Machine-learning estimates, not calculations

Crystal  Theory  Remark  W_sep [J/m2]
P4/mmm TiAl (001) with a Fd3̄m PrPt₂ (100) overlayer  estimated r2SCAN+rVV10  -  4.28
I4/mmm Ca₄As₂O (001) with a Pm3̄m MgAg (100) overlayer  estimated r2SCAN+rVV10  this method failed a lab check: work of separation  0.94
P213 CoSi(110) on P-6m2 WC(10-10)  estimated r2SCAN+rVV10  -  3.26
P4/nmm Bi₂OS₂ (001) with a Fm3̄m Ni (100) overlayer  estimated r2SCAN+rVV10  this method failed a lab check: work of separation  2.25
Fm3̄m Cs₂ZrCl₆ (111) with a P6/mmm LaGa₂ (0001) overlayer  estimated r2SCAN+rVV10  this method failed a lab check: work of separation  0.7
Fm3̄m KI (100) with a P4/mmm MnGa (001) overlayer  estimated r2SCAN+rVV10  this method failed a lab check: work of separation  0.34
Cmcm La₃TaO₇ (110) with a R3̄m RbYS₂ (0001) overlayer  estimated r2SCAN+rVV10  -  0.2
interface between Na (110) and PtSi (210)  estimated r2SCAN+rVV10  this method has passed no lab check, and failed one on pairs that react  1.66
I4̄ ZnAl₂Te₄ (100) with an I4/m Ba₂CaWO₆ (001) overlayer  estimated r2SCAN+rVV10  -  0.38
P6/mmm HfB2(10-11) on Pm-3m FeRh(110)  estimated r2SCAN+rVV10  -  4.59
R3̄m CsICl₂ (011̄2) with a Fd3̄m YIr₂ (111) overlayer  estimated r2SCAN+rVV10  this method failed a lab check: work of separation  2.64
I4/mmm Sr₂TiO₄ (001) with a Pmc2₁ InGaN₂ (010) [wurtzite (10-10)] overlayer  estimated r2SCAN+rVV10  -  1.15
R3̄m RbTmS₂ (101̄1) with an I4/mmm Gd₂BiO₂ (001) overlayer  estimated r2SCAN+rVV10  this method failed a lab check: work of separation  1.44
Fd3̄m Ca₂Ta₂O₇ (110) with a P2₁/m HfSe₃ (001) overlayer  estimated r2SCAN+rVV10  -  0.31
R3̄m CaCN₂ (011̄2) with a Pm3̄m TbMg (100) overlayer  estimated r2SCAN+rVV10  this method failed a lab check: work of separation  1.12
interface between Ru (0001) and VSi-terminated V₃Si (001)  estimated r2SCAN+rVV10  this method has passed no lab check, and failed one on pairs that react  5.77
I4₁/amd Sn (101) with a P6₃/mmc PdTe (101̄0) overlayer  estimated r2SCAN+rVV10  -  0.84
Cc Cu₂SnS₃ (010) with an I4̄2d CuAlSe₂ (110) overlayer  estimated r2SCAN+rVV10  -  1.37
P3̄m1 Mg₃Sb₂ (0001) with a R3̄m RbLuSe₂ (101̄4) overlayer  estimated r2SCAN+rVV10  -  0.76
Pm3̄m YAg (100) with a Cmcm HfGe₂ (010) overlayer  estimated r2SCAN+rVV10  -  3.64
P3̄m1 MgO₂H₂ (0001) with a R3̄m PtCoO₂ (0001) overlayer  estimated r2SCAN+rVV10  this method failed a lab check: work of separation  1.15
P4/nmm BiOI (001) with a R3̄m Ca₂PI (101̄4) overlayer  estimated r2SCAN+rVV10  -  0.29
P6₃/mmc Cr₂AlC (0001) with a P6₃/mmc Mg (101̄0) overlayer  estimated r2SCAN+rVV10  -  2.92
Fm3̄m ScSb (100) with a Pm3̄m YPd₃ (110) overlayer  estimated r2SCAN+rVV10  -  2.56